Estimates, from a fitted model

# ML-estimated low-frequency dielectric constant; ML-estimated formation enthalpy [eV/atom]; ML-estimated high-frequency dielectric constant
TiTbAsO₆ | 17, -2.84, 4.05
CaCo0.92Al0.16Si1.728Ge0.192O6 (space group C2/c) | 9, -2.87, 2.99
Sc₆SrS₁₀ | 19, -2.20, 6.9
Sr3MgTa2O9 | 27, -3.34, 3.95
Mn₂CePO₆ | 13, -2.82, 3.48
Ca3Ta3ClO10 | 32, -3.24, 3.90
MgP₂ | 9, -0.53, 6.7
Li7Cl3O2 | 10, -2.08, 2.80
Cu₀.₉Ni₀.₁O | 12, -0.82, 6.9
RbP4BrO6 | 6.4, -1.94, 2.97
rhombohedral MnHfO₃ (space group No. 148) | 16, -3.11, 4.11
MnK₂Si₄O₁₀ | 6.2, -2.89, 2.37
ZrPd₃S₈ | 15, -0.66, 10.9
NaTl2AuSe5O17 | 10, -0.86, 3.55
CrPbBSe4 | 20, -0.48, 9.3
SnCl₄ | 4.5, -1.07, 2.90